Machine-learning estimates, not calculations

We ran ML-r2SCAN+rVV10 on a film of CoAl(110) on TiSi₂(001) (C49 structure) (remark: this method has passed no lab check, and failed one on pairs that react) and found that its interfacial work of separation is 3.44 J m-2.
We ran ML-r2SCAN+rVV10 on Imm2 Cu₂GeTe₃(101) on a Fd-3m LaNi₂(100) substrate and found that its interfacial work of separation is 2.46 J m-2.
When P-3m1 PtSe₂(0001) on a Pm-3m YB₆(111) substrate is calculated with ML-r2SCAN+rVV10, the interfacial work of separation is 0.69 J m-2.
We ran ML-r2SCAN+rVV10 on P6222 CrSi2(10-10) on Fm-3m PbS(100) and found that its interfacial work of separation is 1.72 J m-2.
We ran ML-r2SCAN+rVV10 on Fd-3m Ge(111) on a P2₁/m TiS₃(001) substrate and found that its interfacial work of separation is 0.72 J m-2.
We ran ML-r2SCAN+rVV10 on Fm-3m Rb₂Te(110) on a F-43m TiNiSn(100) substrate and found that its interfacial work of separation is 0.87 J m-2.
When Pm-3m RuAl(100) on a P2₁/c Co₂Al₉(101) substrate is calculated with ML-r2SCAN+rVV10, the interfacial work of separation is 5.95 J m-2.
We ran ML-r2SCAN+rVV10 on F-43m GaAs(110) on a Pnma LaInO₃(100) substrate and found that its interfacial work of separation is 1.35 J m-2.
We ran ML-r2SCAN+rVV10 on P6₃/mmc BaNiO₃(11-20) on a Cmcm SnSe(010) substrate and found that its interfacial work of separation is 0.78 J m-2.
When I4/mcm CoSn₂(101) on a Pm-3m ZrRu(111) substrate is calculated with ML-r2SCAN+rVV10, the interfacial work of separation is 3.47 J m-2.
We ran ML-r2SCAN+rVV10 on Fm-3m Cu(100) on a Pnma SrY₂O₄(001) substrate (remark: this method failed a lab check: work of separation) and found that its interfacial work of separation is 1.26 J m-2.
When I4/mmm CaO₂(001) on a Cmce P(010) substrate is calculated with ML-r2SCAN+rVV10, the interfacial work of separation is 1.26 J m-2.